ML-r²SCAN predicts that Pd$_4$Ag$_3$Bi (Cmmm) has a plasma frequency of 4.9 eV. ML-r²SCAN gives AgZnGa (F$\bar{4}$3m) a plasma frequency of 9.1 eV.